Predictions of a model fitted to DFT for real and hypothetical materials

triclinic Al2BaGeS6 in #1, at 300 K by ML-r²SCAN -> frequency ω at which the normalized cumulative κL reaches 50% 38.8 cm^-1
tetragonal ScCuRa2O4 in #123, at 300 K by ML-r²SCAN -> frequency ω at which the normalized cumulative κL reaches 50% 50.0 cm^-1
Gd2O2(CO3) in Cmcm, at 300 K by ML-r²SCAN -> frequency ω at which the normalized cumulative κL reaches 50% 54.2 cm^-1
triclinic Sn2S3O12 in #2, at 300 K by ML-r²SCAN -> frequency ω at which the normalized cumulative κL reaches 50% 43.1 cm^-1
monoclinic C12H17NO7 in #5, at 300 K by ML-r2SCAN+rVV10 -> frequency ω at which the normalized cumulative κL reaches 50% 48.0 cm^-1
monoclinic ZrLuO4 in #4, at 300 K by ML-r2SCAN+U -> frequency ω at which the normalized cumulative κL reaches 50% 62.3 cm^-1
triclinic WV3SrRb4Fr3S12 in #2, at 300 K by ML-r2SCAN+rVV10 -> frequency ω at which the normalized cumulative κL reaches 50% 21.8 cm^-1
monoclinic NaP4N7 in #15, at 300 K by ML-r²SCAN -> frequency ω at which the normalized cumulative κL reaches 50% 96 cm^-1
tetragonal Ti4ZrMn2O12 in #125, at 300 K by ML-r2SCAN+U -> frequency ω at which the normalized cumulative κL reaches 50% 64.9 cm^-1
trigonal Sc2Mg3N4 in #164, at 300 K by ML-r²SCAN -> frequency ω at which the normalized cumulative κL reaches 50% 122 cm^-1
rhombohedral NbCa3NaO6 in #167, at 300 K by ML-r²SCAN -> frequency ω at which the normalized cumulative κL reaches 50% 73.0 cm^-1
Ba2Sc2O2Se3 in P212121, at 300 K by ML-r²SCAN -> frequency ω at which the normalized cumulative κL reaches 50% 37.7 cm^-1